These calculated values have been blurred a little, so none is exact.

What does approximate HSE06 give for the 3D migration energy barrier E_m of migration of the Cu interstitial in alumina (R-3c, no. 167, corundum, q = +2, unpaired electrons: 1)? 2.22 eV.
Method: approximate r²SCAN; property: migration barrier along [0 0 1]; structure: migration of the Be interstitial in germanium dioxide (P4_2/mnm, no. 136, rutile, q = +2); value: 0.24 eV.
Estimated 3D migration energy barrier E_m for Sc migration by the vacancy mechanism in BN (F-43m, zinc-blende, on B's site, paired with a vacancy of B, charge -3) (approximate HSE06): about 4.42 eV.
The approximate r²SCAN migration barrier within the (0 0 1) plane for migration of the O interstitial in boron nitride (P6_3/mmc, no. 194, hexagonal, q = 0) is about 0.14 eV.
With exchange and correlation described by approximate HSE06, the migration barrier within the (0 0 1) plane for migration of the O(S)–V(S) pair in molybdenum disulfide (P6_3/mmc, no. 194, bulk 2H, q = 0) (remark: At the highest saddle the closed shell isn't the lowest electronic state; If the spin changes on the way, to 2 unpaired electrons, the barrier in r2SCAN could be as low as 2.74 eV; If the spin changes on the way, to 2 unpaired electrons, the barrier in HSE06 could be as low as 2.54 eV) is about 3.20 eV.
For migration of the Na interstitial in zirconia (P4_2/nmc, no. 137, tetragonal, q = +1) (remark: With this defect the whole of the smaller supercell can distort from the tetragonal structure, and fall in r2SCAN by 0.2 eV; The lowest form's or the saddle's largest moves, in the smaller cell and then in HSE06, add up to over 0.8 Å, so HSE06's value is less sure), we find the approximate r²SCAN 3D migration energy barrier E_m to be 2.81 eV.
Based on approximate HSE06, the 3D migration energy barrier E_m for Ta migration by the interstitial mechanism in SiC (F-43m, 3C, charge +4, unpaired electrons: 1) is estimated at 2.1 eV.
The short answer is that the approximate HSE06 3D migration energy barrier E_m for migration of the In interstitial in boron nitride (F-43m, no. 216, zinc-blende, q = +3) (remark: In r2SCAN a form with the displaced host atom further from the guest, or the host further rearranged, lies up to 0.3 eV below the lowest compact form) is 4.7 eV.
Using approximate HSE06, we find that the migration barrier within the (0 0 1) plane for Br migration by the interstitial mechanism in SiC (P63mc, 4H, charge -1) is 1.26 eV.
For the migration barrier within the (0 0 1) plane for Fe migration by the interstitial mechanism in ZnO (P63mc, wurtzite, charge +2, unpaired electrons: 4), the approximate r²SCAN value is about 0.10 eV.
Question: For Ge migration by the interstitial mechanism in GaAs (F-43m, zinc-blende, charge 0), what is the 3D migration energy barrier E_m in approximate HSE06? Answer: about 0.89 eV.
Question: For migration of the Hf interstitial in gallium antimonide (F-43m, no. 216, zinc-blende, q = +1, unpaired electrons: 3) (remark: If the spin changes on the way, to 1 unpaired electrons, the barrier in r2SCAN could be as low as 1.19 eV), what is the 3D migration energy barrier E_m in approximate r²SCAN? Answer: about 1.1 eV.
If you need the migration barrier along [0 0 1] for migration of the Ni interstitial in hafnium oxide (Pca2_1, no. 29, polar orthorhombic, q = 0), approximate r²SCAN gives about 1.17 eV.
The value we adopt for the approximate HSE06 3D migration energy barrier E_m of Mg migration by the interstitial mechanism in Ge (Fd-3m, diamond-cubic, charge +2) is 0.8 eV.
We consider migration of the Zr interstitial in gallium phosphide (F-43m, no. 216, zinc-blende, q = 0, unpaired electrons: 2), for which the approximate HSE06 3D migration energy barrier E_m is 1.8 eV.
